Estimates, from a fitted model

Columns: ML-estimated E_g [electron volts]; ML-estimated Debye temperature Θ_D [K]; ML-estimated fusion temperature [K]
LiSc(SeO3)2: 5.52 350 1087
GeS0.2Se0.8: 1.25 230 863
SrB: 1.91 280 1584
Nd2.26Pr0.74WCl3O6: 3.51 330 1662
Li2B5H5O11: 7.22 550 721
Ba1.88Ta14.1Mo0.9O32: 0.52 390 1970
YCuSO: 2.99 350 1760
K9EuHf3Cl24 (potassium europium hafnium chloride): 3.62 180 886
PdSb6S8F4: 1.65 210 755
KB3S5: 3.35 270 797
Sn0.06Pb0.94PS3: 2.49 190 1034
Mg0.65Mn0.35GeN2: 3.04 580 1665
Mg5.4AlSn0.6O8 (magnesium aluminum tin oxide): 6.04 740 2190
CdBiS2I: 1.75 170 1004
CsNd16Cl3O23: 4.80 340 2322
K0.7Rb0.3F (potassium rubidium fluoride): 10.24 290 1051
Cd3As0.45P1.55: 0.40 220 1078
Na0.66Ag0.34In5S8 (sodium silver indium sulfide): 2.07 240 1199
ZnP (zinc phosphide) (Pbca, no. 61): 1.28 380 1149
BaCoSeF: 1.32 250 1408
La3AgSnS7: 2.41 260 1537
Pmc21 KGe3P3: 1.93 260 906
Cu0.09K0.06Bi2Se3 (copper potassium bismuth selenide): 0.60 160 973
Rb2.6Cs0.4Ag9P4S16: 2.65 200 962